{"compound": "Na₄Li₄Pb₈Cl₂₁F₃", "space_group": "R3", "method": "ML-r2SCAN+rVV10 shifted to the HSE06 gap", "birefringence (λ = 589 nm)": 0.027}
{"compound": "RbBCl₃", "space_group": "Pnnm", "method": "ML-r2SCAN+rVV10 shifted to the HSE06 gap", "birefringence (λ = 589 nm)": 0.052}
{"compound": "K₂BeGe₄O₁₀", "space_group": "P2₁/c", "method": "ML-r2SCAN shifted to the HSE06 gap", "birefringence (λ = 589 nm)": 0.0167}
{"compound": "K6CaF8", "space_group": "R-3", "method": "ML-r2SCAN shifted to the HSE06 gap + spin-orbit coupling", "birefringence (λ = 589 nm)": 0.0016}
{"compound": "YbYO₃", "space_group": "P4₁", "method": "ML-r2SCAN shifted to the HSE06 gap", "birefringence (λ = 589 nm)": 0.0081}
{"compound": "Rb₂PbO₃", "space_group": "Cmc2₁", "method": "ML-r2SCAN shifted to the HSE06 gap", "birefringence (λ = 589 nm)": 0.130}
{"compound": "TlAgSnBr₄", "space_group": "P4/mbm", "method": "ML-r2SCAN+rVV10 shifted to the HSE06 gap", "birefringence (λ = 589 nm)": 0.101}
{"compound": "FrLiTeH₆", "space_group": "P312", "method": "ML-r2SCAN shifted to the HSE06 gap", "birefringence (λ = 589 nm)": 0.038}
{"compound": "UTe₂Cl₂", "space_group": "C2/m", "method": "ML-r2SCAN+rVV10 shifted to the HSE06 gap", "birefringence (λ = 589 nm)": 0.89}
{"compound": "S₂I₃N₃O₂₀", "space_group": "C2", "method": "ML-r2SCAN+rVV10 shifted to the HSE06 gap", "birefringence (λ = 589 nm)": 0.237}
{"compound": "Lu₂CrSbSe₄", "space_group": "Pmmm", "method": "ML-r2SCAN shifted to the HSE06 gap", "birefringence (λ = 589 nm)": 0.61}
{"compound": "K₃MgP₃S₁₀", "space_group": "R3", "method": "ML-r2SCAN+rVV10 shifted to the HSE06 gap", "birefringence (λ = 589 nm)": 0.118}